{"formula": "monoclinic Cu₂MgSiTeSe₃", "sg": "Cm", "case": "arsenic substitutional on selenium (AsSe)", "xc": "ML-r2SCAN with HSE06 band edges", "remark": "further charges may be stable", "E(0/1−) - E_VBM [eV]": 0.54}
{"formula": "monoclinic Cu₂In₂SeS₃", "sg": "C2", "case": "oxygen substitutional on sulfur (OS)", "xc": "ML-r2SCAN with HSE06 band edges", "remark": "further charges may be stable", "E(0/1−) - E_VBM [eV]": 1.46}
{"formula": "LiIn4AlSe8", "sg": "P-42m", "case": "Se vacancy", "xc": "ML-DD-RSH-CAM", "remark": "further charges may be stable", "E(0/1−) - E_VBM [eV]": 2.24}
{"formula": "monoclinic Ag₂MgGeSe₃S", "sg": "Cm", "case": "silver vacancy (VAg)", "xc": "ML-r2SCAN with HSE06 band edges", "remark": "further charges may be stable", "E(0/1−) - E_VBM [eV]": 0.09}
{"formula": "MgGeAs2", "sg": "I-42d", "case": "O on As's site", "xc": "ML-HSE06 hybrid DFT", "remark": "further charges may be stable", "E(0/1−) - E_VBM [eV]": 0.74}
{"formula": "FeAs4", "sg": "C2221", "case": "N on As's site", "xc": "ML-HSE06 hybrid DFT", "remark": "further charges may be stable", "E(0/1−) - E_VBM [eV]": 1.12}
{"formula": "triclinic Li₂Mg₄Al₂SeS₇", "sg": "P-1", "case": "lithium vacancy (VLi)", "xc": "ML-DD-RSH-CAM", "remark": "further charges may be stable", "E(0/1−) - E_VBM [eV]": 1.24}
{"formula": "tetragonal ordered AlSb₀.₅As₀.₅", "sg": "P-4m2", "case": "sulfur substitutional on antimony (SSb)", "xc": "ML-HSE06 hybrid DFT", "remark": "further charges may be stable", "E(0/1−) - E_VBM [eV]": 1.26}
{"formula": "monoclinic ZnBe₂Se₃", "sg": "Cc", "case": "nickel substitutional on zinc (NiZn)", "xc": "ML-HSE06 hybrid DFT", "remark": "further charges may be stable", "E(0/1−) - E_VBM [eV]": 1.90}
{"formula": "Cd2TeSe", "sg": "P-4m2", "case": "Sn on Se's site", "xc": "ML-r2SCAN+rVV10 with HSE06 band edges", "remark": "further charges may be stable", "E(0/1−) - E_VBM [eV]": 1.03}
{"formula": "tetragonal MgHgSn₂As₄", "sg": "I-4", "case": "antimony substitutional on tin (SbSn)", "xc": "ML-r2SCAN+rVV10 with HSE06 band edges", "remark": "further charges may be stable", "E(0/1−) - E_VBM [eV]": 0.81}
{"formula": "monoclinic PbIr₄S₈", "sg": "C2", "case": "cobalt substitutional on lead (CoPb)", "xc": "ML-r2SCAN+rVV10 with HSE06 band edges", "remark": "further charges may be stable", "E(0/1−) - E_VBM [eV]": 0.77}